Learned estimates of DFT results for possibly hypothetical materials (not calculations)

compound; symmetry; system; functional; remark; result
Dy2RhGa3; Cm, #8; -; ML-r2SCAN; -; plasma frequency 3.5 eV
AgCdPS4; Pna21, #33; vacant Ag site; ML-r²SCAN with HSE06 band edges; further charges may be stable; transition level above valence band (0/-1) 0.4 eV
Ti3Be/amorphous Al2O3 interface; -; -; ML-r2SCAN; a learned potential made the glass; unrelaxed work of separation 3.9 J/m²
NaLaTc2O6; R3, #146; -; ML-HSE06; -; formation energy -2.1 eV/atom
Cu2BeSnSe4; I-4; Fe on Sn's site, in the growth that favours it most; ML-r²SCAN with HSE06 band edges; further charges may be stable; formation energy with Fermi level in mid gap 0.5 eV
NbZn3 on a c-BN(110) substrate; -; -; ML-r²SCAN with HSE06 band edges; this method failed a lab check; electron barrier 2.8 eV
CuIn2PS2; I-4m2, #119; (112) surface plane; ML-RPBE; -; adsorption energy of CO by RPBE -0.5 eV
La2Pt4AlSi3; I4/mmm, #139; -; ML-r2SCAN; -; bulk modulus 146 GPa
amorphous SiO2/HfO2 with an oxide layer of 75% Ba and 25% Sn; -; -; ML-r2SCAN; "a learned potential made the glass; this method failed a lab check; the HfO2 is largely crystalline"; threshold shift -1.10 V
Y2Mn12P7; P312; (11-20) surface; ML-r2SCAN; -; work function 3.7 eV
Ga5Sn; Immm, #71; -; ML-r2SCAN; -; shear modulus 11 GPa
V6C2N; P-6m2, #187; -; ML-r2SCAN; without LO-TO splitting; highest zone-center phonon frequency 727 cm-1
Sc2CoIr3Ga4; P-4m2, #115; -; ML-r2SCAN; -; predicted band gap 0.0 eV
Hf6Zn2CdN3; R3; -; ML-r2SCAN; -; predicted band gap 0.0 eV
AlZn2GaIrRhO8; P-1, #2; pair of Rh_Zn and Zn_Rh antisite defects, charge: 0; ML-r2SCAN; -; energy to exchange two nearby atoms 1.0 eV
orthorhombic perovskite-type SrHfO3(001) with an AgMg(110) overlayer; -; -; ML-r²SCAN+rVV10; this method failed a lab check; work of separation 1.2 J/m²